Estimates, from a fitted model

# ML-estimated band gap [eV]; ML-estimated bulk modulus K [GPa]; ML-estimated formation enthalpy [eV atom⁻¹]
K0.98Cs0.02TbSe4 (potassium cesium terbium selenide) | 1.69, 36.1, -1.33
Sn0.99Y0.01O2 (tin yttrium oxide) | 3.88, 210, -2.02
Bi2S2.95V0.05 | 1.17, 36.6, -0.32
Ba2Zn1.96Mg0.04F9 (barium zinc magnesium fluoride) | 4.85, 56, -3.31
Sn0.98In0.02Te (tin indium telluride) | 0.24, 37.4, -0.30
Al0.85Ga0.15As0.18Sb0.82 | 1.43, 60, -0.31
CsH2Li | 4.54, 12.6, -0.35
Zn0.7Cd0.3Sc2Se4 (zinc cadmium scandium selenide) | 1.44, 71, -1.58